Surrogate-model predictions

Within ML-predicted r²SCAN+rVV10, body-centered cubic W(100) with a Ta2AlC(0001) overlayer is found to have a work of interfacial separation of 5.7 J m-2.
Within ML-predicted r²SCAN+rVV10, BaNiF6(10-10) with a ScN(100) overlayer is found to have a work of interfacial separation of 1.6 J m-2.
Cr2O3(0001) with a hexagonal BN(0001) overlayer was studied in ML-predicted r²SCAN+rVV10, where its work of interfacial separation equals 0.4 J m-2.
Within ML-predicted r²SCAN+rVV10, BaO2(001) with a Re(10-10) overlayer (remark: this method failed a lab check: work of separation) is found to have a work of interfacial separation of 3.5 J m-2.
Within ML-predicted r²SCAN+rVV10, the Ba(110)/Sr-terminated cubic perovskite-type SrMoO3(001) interface (remark: this method has passed no lab check, and failed one on pairs that react) is found to have a work of separation (WoS) of 0.8 J m-2.
K2HgO2(001) with a Ru4Si3(001) overlayer was studied in ML-predicted r²SCAN+rVV10 (remark: this method failed a lab check: work of separation), where its work of interfacial separation equals 1.4 J m-2.
Within ML-predicted r²SCAN+rVV10, the Pt3Sn(111)/N-terminated ε-Fe2N-type Ta2N(−12−11) interface (remark: this method has passed no lab check, and failed one on pairs that react) is found to have a work of separation (WoS) of 3.2 J m-2.
Within ML-predicted r²SCAN+rVV10, ScAl3N4(010) [wurtzite (11-20)] with a MoN(11-20) overlayer (remark: this method failed a lab check: work of separation) is found to have a work of interfacial separation of 2.8 J m-2.
Within ML-predicted r²SCAN+rVV10, TmMg(100) with a TiRu(111) overlayer is found to have a work of interfacial separation of 4 J m-2.
NbIr3(100) with a Ti5Al2C3(0001) overlayer was studied in ML-predicted r²SCAN+rVV10, where its work of interfacial separation equals 6.2 J m-2.
Within ML-predicted r²SCAN+rVV10, Pm-3m LuMg(110) on P4/mbm Hf3Ge2(110) is found to have a work of interfacial separation of 3.4 J m-2.
Within ML-predicted r²SCAN+rVV10, R-3m Ti5Al2C3(0001) on Fm-3m Pt(111) is found to have a work of interfacial separation of 6 J m-2.
BaTe(100) with an Ag2BaSnS4(001) overlayer was studied in ML-predicted r²SCAN+rVV10, where its work of interfacial separation equals 0.6 J m-2.
Within ML-predicted r²SCAN+rVV10, Ag(100) with a DyH2(111) overlayer is found to have a work of interfacial separation of 1.7 J m-2.
Nb3Se4(11-20) with a Pb(111) overlayer was studied in ML-predicted r²SCAN+rVV10, where its work of interfacial separation equals 0.7 J m-2.
the Mg(0001)/GeO2(110) (rutile type) interface was studied in ML-predicted r²SCAN+rVV10 (remark: this method failed a lab check: a work of adhesion's change between two substrates), where its work of separation (WoS) equals 1.7 J m-2.
Within ML-predicted r²SCAN+rVV10, HgI2(001) with a KBr(100) overlayer is found to have a work of interfacial separation of 0.2 J m-2.
Im-3m Cs(110) on R-3m Sb(0001) was studied in ML-predicted r²SCAN+rVV10, where its work of interfacial separation equals 0.5 J m-2.
C2/m CuAl(11-2) on C2/m Sr2Ru3O10(100) was studied in ML-predicted r²SCAN+rVV10, where its work of interfacial separation equals 3 J m-2.
Within ML-predicted r²SCAN+rVV10, CoPt(001) with a TiTe2(0001) overlayer is found to have a work of interfacial separation of 1.5 J m-2.
V5Si3(100) with an YPt3(100) overlayer was studied in ML-predicted r²SCAN+rVV10, where its work of interfacial separation equals 5.1 J m-2.
P4/nmm BaHCl(001) on F-43m NbRuSb(100) was studied in ML-predicted r²SCAN+rVV10, where its work of interfacial separation equals 0.8 J m-2.
Pt2Si(101) with an Au(100) overlayer was studied in ML-predicted r²SCAN+rVV10, where its work of interfacial separation equals 2.4 J m-2.
Within ML-predicted r²SCAN+rVV10, PtSi(100) with a HoTe(100) overlayer is found to have a work of interfacial separation of 1.8 J m-2.